| formula | symmetry | case | method | ionization potential (IP) [eV] |
|---|---|---|---|---|
| NPSr$_{2}$Zn(001) | P2$_{1}$/m | from the bulk band edges | ML-hybrid DFT (HSE06) | 2.47 |